A fitted model's guesses for known or invented materials:

Nb2Cu3 (Cmcm), (101) surface; ML-r²SCAN; surface energy γ 2.14 J/m^2